1. Ti3Nb3AlGaIr8 (P-4m2): ML-r2SCAN meta-GGA interband ε2 (0.5 eV) 47